Rough figures, taken from calculations and perturbed at random

* 4H-SiC in P63mc, Cl on C's site next to a vacancy of C: approximate HSE (remark: Cl_C–v_C(0) has rearranged away from the named sites) pair binding energy (isolated defects minus complex) for neutral defects 2.91 eV
* HfZrO4 in Pc, N on O's site next to Ta on Hf's site, an ordered alloy: approximate HSE (−1/−2) double acceptor level above the valence band 5.21 eV
* HfO2 in #29, Al(Hf)–La(Hf): approximate HSE pair binding energy (isolated defects minus complex) for Fermi energy at the conduction band edge -0.12 eV
* monoclinic ZrO2, Mg(Zr)–Sc(Zr): approximate HSE (remark: the host may rearrange around Mg_Zr–Sc_Zr(0); the host may rearrange around Mg_Zr(+1)) pair binding energy (isolated defects minus complex) for Mg(Zr)⁺¹ + Sc(Zr)⁻¹ ⇌ (Mg(Zr)–Sc(Zr))⁰ 0.99 eV
* Si, magnesium diffusing interstitially, q=+2: approximate HSE energy barrier for three-dimensional migration 0.59 eV
* InGaZnO4 in P2/m, Si on Ga's site next to a vacancy of Zn, an ordered alloy: approximate HSE pair binding energy (isolated defects minus complex) for Si(Ga)⁺¹ + V(Zn)⁻² ⇌ (Si(Ga)–V(Zn))⁻¹ 0.75 eV
* h-BN, B(N)–V(N): approximate HSE pair binding energy (isolated defects minus complex) for B(N)⁰ + V(N)⁰ ⇌ (B(N)–V(N))⁰ 1.6 eV
* sapphire (Al2O3), C(O)–La(Al): approximate HSE (remark: C_O–La_Al(-2) has rearranged away from the named sites) (−1/−2) double acceptor level below the conduction band 2.85 eV
* α-quartz SiO2, C(Si)–V(Si): approximate HSE (remark: C_Si–v_Si(0) may not be converged; C_Si–v_Si can rearrange into a lower defect) pair binding energy (isolated defects minus complex) for C(Si)⁰ + V(Si)⁰ ⇌ (C(Si)–V(Si))⁰ 0.48 eV
* ZnO, Cu(Zn) center: approximate HSE (+1/0) donor level above the valence band 0.29 eV
* cubic diamond (C), O(C)–S(C): approximate HSE (remark: O_C–S_C(0) has rearranged away from the named sites) pair binding energy (isolated defects minus complex) for O(C)⁰ + S(C)⁰ ⇌ (O(C)–S(C))⁰ 6.36 eV
* beta-Ga2O3 in C2/m, F on O's site next to interstitial O: approximate HSE (remark: the host may rearrange around F_O–O_i(+2); the host may rearrange around F_O–O_i(+1)) (+2/+1) double donor level above the valence band 1.31 eV
* CuAu-type In0.5Ga0.5As, S(As)–V(Ga), an ordered alloy: approximate HSE (remark: v_Ga can rearrange into a lower defect) pair binding energy (isolated defects minus complex) for S(As)⁺¹ + V(Ga)⁻² ⇌ (S(As)–V(Ga))⁻¹ 1.16 eV
* GaAs in F-43m, B migration by the vacancy mechanism, zinc-blende, on Ga's site, paired with a vacancy of Ga, charge -3: approximate HSE energy barrier for three-dimensional migration 3.07 eV
* zinc blende Si0.5Ge0.5, P(Ge)–V(Ge), an ordered alloy: approximate HSE (remark: P_Ge–v_Ge(-1) can rearrange into a lower defect; the host may rearrange around P_Ge–v_Ge(-1); P_Ge–v_Ge can rearrange into a lower defect; v_Ge(-2) can rearrange into a lower defect) pair binding energy (isolated defects minus complex) for P(Ge)⁺¹ + V(Ge)⁻² ⇌ (P(Ge)–V(Ge))⁻¹ 1.05 eV
* cubic Y2O3 in #206, Ge(Y)–Zr(Y): approximate HSE pair binding energy (isolated defects minus complex) for Fermi energy at mid-gap -0.08 eV
* GaN, Mn(Ga)–Sc(Ga): approximate HSE (+2/+1) double donor level below the conduction band 2.95 eV
* fluorite CeO2, Sc(Ce)–V(O): approximate HSE (+2/+1) double donor level below the conduction band 2.64 eV